Properties predicted by machine learning for materials that may not exist:

Formula, Method, Remark, Threshold voltage shift ΔVth [V]
amorphous SiO2/HfO2 interface modified by an oxide layer of 50 at.% Be and 50 at.% W on a cation basis, ML-DFT (r2SCAN), a learned potential made the glass; this method failed a lab check; the HfO2 is largely crystalline, 0.010
amorphous SiO2/HfO2 interface modified by an oxide layer of 75 at.% Ti and 25 at.% Ce on a cation basis, ML-DFT (r2SCAN), a learned potential made the glass; this method failed a lab check; the HfO2 is largely crystalline, -0.299
amorphous SiO2/HfO2 interface modified by an oxide layer of 50 at.% Ba and 50 at.% Th on a cation basis, ML-DFT (r2SCAN), a learned potential made the glass; this method failed a lab check; the HfO2 is largely crystalline, -0.938
"SiO2/HfO2 (amorphous, oxide dipole layer with Ce/Tm = 50/50, Ce + Tm dose: 3.6×10¹⁴ atoms/cm²)", ML-DFT (r2SCAN), a learned potential made the glass; this method failed a lab check; the HfO2 is largely crystalline, -0.381